Properties predicted by machine learning (not calculations)

non-crystalline Si$_{23.3}$Mg$_{11.1}$Ti$_{2.6}$O$_{63}$ by ML-r2SCAN (remark: a learned potential made the glass) → formation energy -2.93 eV/atom
BaSrBe4N4 (P4/nbm) by ML-r2SCAN+rVV10 (remark: without LO-TO splitting) → highest zone-center phonon 982 cm-1